# Learned estimates of DFT results for real and hypothetical materials (not simulated directly)

BaGa₂AlON₃ (No. 156) was studied in ML-DFT-r2SCAN, where its formation enthalpy equals -1.3 eV per atom.
Hf2Si on InGaP2(001) was studied in ML-DFT-r2SCAN, where its interfacial energy equals 0.2 J m-2.
Within ML-r2SCAN+U and HSE06, Ta₂VO₆ (No. 12) is found to have an electronic dielectric constant of 4.2.
Ba₃In₂NpO₉ (No. 164) was studied in ML-DFT-r2SCAN, where its mh equals 10 mₑ.
SrNi3Ti4O12 (Im-3) was studied in ML-r2SCAN+U, where its mh equals 2.7 mₑ.
Within ML-DFT-r2SCAN, the a-HfO₂–ZnHf interface (remark: a learned potential made the glass) is found to have an unrelaxed W_sep of 2.8 J m-2.
amorphous 36.4La₂O₃–18.6Al₂O₃–27.9HfO₂–17.1SiO₂ (mol%) was studied in ML-r2SCAN+rVV10 (remark: a learned potential made the glass), where its tensile modulus equals 95 GPa.
LaCoAl₆ (No. 123) was studied in ML-DFT-r2SCAN, where its predicted band gap equals 0.0 eV.
A neutral missing tantalum atom (VTa) in AlTa₃N₆ (No. 14) (tantalum-rich environment) was studied in ML-DFT-r2SCAN, where its formation energy equals 8.8 eV.
Within ML-r2SCAN with HSE06 band edges, Zn vacancy in Mg23Zn8GeS32 (P-42m) (remark: further charges may be stable) is found to have a trap level Et − Ev (-/0) of 0.9 eV.
amorphous 97HfO₂–3PbO (mol%) was studied in ML-DFT-r2SCAN (remark: a learned potential made the glass), where its static k value equals 19.
CrPTe (P213) was studied in ML-DD-RSH-CAM with spin-orbit coupling, where its predicted band gap equals 1.0 eV.